Properties predicted by machine learning

scandium titanium oxide (ScTiO3) (P2_1, no. 4) by ML-HSE06, on the structure from r2SCAN+U -> high-frequency dielectric constant (HSE06) 4.82
strontium yttrium silver telluride (SrYAgTe3) (P1, no. 1), Y on the Ag site (YAg) by ML-r2SCAN+rVV10 with HSE06 band edges (remark: further charges may be stable) -> (0/1-) thermodynamic transition level above the valence band edge 1.60 eV
K2PrSbS4 (P6_3/mmc, no. 194) by ML-r2SCAN+rVV10 -> CBM effective mass 0.50 m₀
BaTe2O7 (P-6, no. 174) by ML-r²SCAN -> formation energy -1.48 eV atom⁻¹